Predictions of a model fitted to DFT for real and hypothetical materials (not simulated directly).

Formula, Symmetry, Case, Theory, Remark, Result
Sn (elemental tin), #166, single plutonium impurity atom, ML-r²SCAN+rVV10, -, heat of solution with respect to the pure elemental solute 0.66 eV
Ru4Zn6S7O7, #36, -, ML-PBEsol+U, without LO-TO splitting, highest phonon wavenumber at q = 0 (without LO–TO splitting) 663 cm^-1
Ba2SnO4 (dibarium stannate), #227, (331)-oriented surface, ML-DFT-r2SCAN, -, surface energy σ 0.64 J/m²
In0.1875Al0.4375Ga0.375As/In0.5Ga0.5As on In0.375Al0.625As(001), -, -, ML-HSE06 + SOC, this method failed a lab check, conduction band offset ΔE_c (positive if lower in In0.1875Al0.4375Ga0.375As) -0.54 eV